Estimated by a model fitted to DFT

ML-hybrid DFT (HSE06) predicts that the aluminum-lithium pair (Al_Ga–Li_i) in gallium arsenide has an association energy (energy cost of separating the pair) for (Al_Ga-Li_i)^{+} formed from Al_Ga^{0} + Li_i^{+} of -0.06 eV.
estimated hybrid DFT (HSE06) predicts that interstitial Na next to interstitial vanadium (V, which isn't a vacancy) in diamond cubic Si [Fd-3m] (remark: shallow levels aren't counted) has an ε(+/0) − E_v of 0.92 eV.
estimated hybrid DFT (HSE06) predicts that the sodium-oxygen pair (Na_i–O_i) in germanium has an association energy (energy cost of separating the pair) for (Na_i-O_i)^{+} formed from Na_i^{+} + O_i^{0} of 0.37 eV.
surrogate hybrid DFT (HSE06) predicts that the hafnium-selenium pair (Hf_Si–Se_O) in alpha-quartz silica (remark: shallow levels aren't counted) has an ε(0/−) − E_v of 7.21 eV.
estimated hybrid DFT (HSE06) gives Sn on Mo's site next to interstitial H in 2H-MoS2 [P63/mmc] an association energy (energy cost of separating the pair) for E_F at the CBM of 0.64 eV.
ML-hybrid DFT (HSE06) gives Fe migration by the vacancy mechanism in Al2O3 [C2/m] (θ-phase, on Al's site, paired with a vacancy of Al, charge -2) a migration barrier of 2.68 eV.
ML-predicted hybrid DFT (HSE06) gives the chlorine-tin pair (Cl_C–Sn_C) in 4H-silicon carbide [P6_3mc] an association energy (energy cost of separating the pair) for (Cl_C-Sn_C)^{3+} formed from Cl_C^{3+} + Sn_C^{0} of 0.1 eV.
estimated hybrid DFT (HSE06) gives the boron-scandium pair (B_N–Sc_B) in h-boron nitride (remark: shallow levels aren't counted) an ε(0/−) − E_v of 3.31 eV.
ML-estimated hybrid DFT (HSE06) predicts that the silver-lithium pair (Ag_Ga–Li_Ga) in monoclinic gallium oxide (remark: shallow levels aren't counted) has an ε(+/0) − E_v of 0.92 eV.
surrogate DFT (r2SCAN) predicts that Al migration by the interstitial mechanism in ZrO2 [P21/c] (monoclinic, charge +3) has a migration barrier of 2.25 eV.
estimated hybrid DFT (HSE06) predicts that Fe on Si's site next to interstitial Be in beta-Si3N4 [P63/m] has an association energy (energy cost of separating the pair) for (Fe_Si-Be_i)^{+} formed from Fe_Si^{-} + Be_i^{2+} of 1.91 eV.
ML-estimated hybrid DFT (HSE06) predicts that the silicon-tantalum pair (Si_O–Ta_Hf) in monoclinic hafnium oxide has an association energy (energy cost of separating the pair) for (Si_O-Ta_Hf)^{3+} formed from Si_O^{2+} + Ta_Hf^{+} of 0.14 eV.
estimated hybrid DFT (HSE06) predicts that Mo on Sn's site next to S on O's site in alpha-SnO [P4/nmm] (remark: shallow levels aren't counted) has an ε(+/0) − E_v of 0.47 eV.
estimated hybrid DFT (HSE06) gives the scandium-yttrium pair (Sc_Al–Y_Al) in aluminum nitride an association energy (energy cost of separating the pair) for E_F at midgap of -0.06 eV.
ML-hybrid DFT (HSE06) predicts that the bromine-sodium pair (Br_S–Na_W) in tungstenite (tungsten disulfide) [P6_3/mmc] has an association energy (energy cost of separating the pair) for (Br_S-Na_W)^{2-} formed from Br_S^{+} + Na_W^{3-} of 1.7 eV.
surrogate DFT (r2SCAN) predicts that Be migration by the vacancy mechanism in YOF [R-3m] (rhombohedral, on Y's site, paired with a vacancy of Y, charge -4) has a migration barrier of 2.44 eV.